# A fitted model's guesses for possibly hypothetical materials

With ML-DFT-r2SCAN, we obtain for RuTmB2 in #62 a shear modulus of elasticity of 124 GPa.
With ML-r²SCAN+U, we obtain for mullite-type Mn2BiO5 a CBM effective mass of 3.7 m_e.
With ML-DFT-r2SCAN, we obtain for amorphous Ta-Ti-Lu-O (cation ratio Ta:Ti:Lu = 48:44:8) (remark: a learned potential made the glass) a total dielectric constant (electronic + ionic) of 22.3.
Calculations on a La_Se center in Sn2MgBaSe6 in #12 with ML-r²SCAN with HSE06 band edges (remark: further charges may be stable) yield a charge-state transition level (+/0) referenced to the VBM of 1.41 eV.
With ML-DFT-r2SCAN, we obtain for SnZr/a-ZrO2, interfacial oxygen 4.5 nm⁻² (remark: a learned potential made the glass; this method failed a lab check) an eWF of 3.76 eV.
With ML-DFT-HSE06, we obtain for GaYTeO6 in #163 an estimated VBM–CBM gap of 5.33 eV.
Calculations on amorphous aluminum-carbon-hydrogen (27 at.% Al, 38 at.% C and 35 at.% H, mass density 2.004 g cm⁻³) with ML-DFT-r2SCAN (remark: a learned potential made the glass) yield a total dielectric constant (electronic + ionic) of 8.1.
Calculations on amorphous Si40Co30Mg30 oxynitride with 15% N with ML-r²SCAN with HSE06's shift (remark: a learned potential made the glass; this method failed a lab check) yield an estimated E_Tauc of 4.38 eV.
With ML-DFT-HSE06, we obtain for Sr7Cl12 in #10 an estimated VBM–CBM gap of 2.10 eV.
Calculations on a HfSiS contact to monolayer GaSe with ML-r²SCAN+rVV10 yield a Wad (unrelaxed) of 0.27 J/m2.
With ML-DFT-r2SCAN, we obtain for the (001) facet of W2TiGa in #129 an electron work function of 3.92 eV.
Calculations on amorphous indium-boron-selenium (26 at.% In, 14 at.% B and 60 at.% Se) with ML-r²SCAN with HSE06's shift (remark: a learned potential made the glass; this method failed a lab check) yield an estimated E_Tauc of 1.64 eV.